Estimated by a model fitted to DFT

Within estimated r2SCAN+rVV10, AgMg(110) bonded to wolframite-structured InTaO$_{4}$(−111) (remark: this method failed a lab check: a work of adhesion's change between two substrates) is found to have a work of separation of 1.4 J/m².
LaRh(010) [Cmcm] on a KTaO$_{3}$(110) [Pm-3m] substrate was studied in estimated r2SCAN+rVV10 (remark: this method failed a lab check: work of separation), where its work of separation equals 1.3 J/m².
Pnma NiSi(111) on Cmcm ZrSi(001) was studied in estimated r2SCAN+rVV10, where its work of separation equals 3.5 J/m².
Within estimated r2SCAN+rVV10, P63/mmc PdTe(0001) on Cmcm TiSi2(021) is found to have a work of separation of 2.3 J/m².
Within estimated r2SCAN+rVV10, Pm-3m NbO(110) on Fm-3m ScB12(110) is found to have a work of separation of 3.2 J/m².
PdAs$_{2}$(100) [Pa-3] on a SrF$_{2}$(110) [Fm-3m] substrate was studied in estimated r2SCAN+rVV10 (remark: this method failed a lab check: work of separation), where its work of separation equals 0.4 J/m².
P21/c Ba2Bi2O5(10-1) on Fdd2 Sr3As4(010) was studied in estimated r2SCAN+rVV10, where its work of separation equals 0.8 J/m².
TiRe(110) [Pm-3m] on a Ti(10-10) [P6$_{3}$/mmc] substrate was studied in estimated r2SCAN+rVV10, where its work of separation equals 5.2 J/m².
Within estimated r2SCAN+rVV10, P63/mmc Zr3Al3C5(0001) on P21/m ZrTe3(001) is found to have a work of separation of 1.6 J/m².
Hf(10-10) [P6$_{3}$/mmc] on an Ar(110) [Fm-3m] substrate was studied in estimated r2SCAN+rVV10 (remark: this method failed a lab check: work of separation), where its work of separation equals 0.2 J/m².
Within estimated r2SCAN+rVV10, Hf$_{3}$AlN(010) [Cmcm] on a V$_{2}$GaC(0001) [P6$_{3}$/mmc] substrate is found to have a work of separation of 4.3 J/m².
Within estimated r2SCAN+rVV10, Pm-3m ErMg(111) on P63/mmc Os(0001) is found to have a work of separation of 3.7 J/m².
V(110) on Ta2O5(111) (B-type pentoxide structure) was studied in estimated r2SCAN+rVV10 (remark: this method failed a lab check: a work of adhesion's change between two substrates), where its work of separation equals 2.7 J/m².
TbHg(100) [Pm-3m] on an Al(111) [Fm-3m] substrate was studied in estimated r2SCAN+rVV10, where its work of separation equals 2.3 J/m².
PtSn(10-11) [P6$_{3}$/mmc] on a CdCl$_{2}$(0001) [R-3m] substrate was studied in estimated r2SCAN+rVV10 (remark: this method failed a lab check: work of separation), where its work of separation equals 0.4 J/m².
Be(0001) bonded to Ta-ended CuAl2-structured Ta$_{2}$B(001) was studied in estimated r2SCAN+rVV10 (remark: this method has passed no lab check, and failed one on pairs that react), where its work of separation equals 4.1 J/m².
Pm-3m NbRh3(100) on Pca21 CoAsS(010) was studied in estimated r2SCAN+rVV10 (remark: this method failed a lab check: work of separation), where its work of separation equals 3.2 J/m².
Within estimated r2SCAN+rVV10, MoO$_{2}$(010) [P2$_{1}$/c] on a CrB$_{4}$(001) [Pnnm] substrate is found to have a work of separation of 2.8 J/m².
Within estimated r2SCAN+rVV10, Pm-3m PrMg(100) on P-3m1 SnSe2(0001) (remark: this method failed a lab check: work of separation) is found to have a work of separation of 3.3 J/m².
MnIr(112) [P4/mmm] on a VB(111) [Cmcm] substrate was studied in estimated r2SCAN+rVV10, where its work of separation equals 4.5 J/m².
Within estimated r2SCAN+rVV10, MgB$_{2}$(10-11) [P6/mmm] on a TaAs(103) [I4$_{1}$md] substrate is found to have a work of separation of 1.9 J/m².
R-3m Pt2Te3(0001) on Fd-3m LaMg2(111) was studied in estimated r2SCAN+rVV10, where its work of separation equals 1.5 J/m².
Within estimated r2SCAN+rVV10, Pm-3m SmRh(110) on P213 CoSi(110) is found to have a work of separation of 3.2 J/m².
Within estimated r2SCAN+rVV10, P63/mmc Pt2B(0001) on P6/mmm YCu5(0001) is found to have a work of separation of 4.4 J/m².